According to ML-r2SCAN+rVV10, SiTeS (P2<sub>1</sub>/c, no. 14) has an ε(0) of 7.0.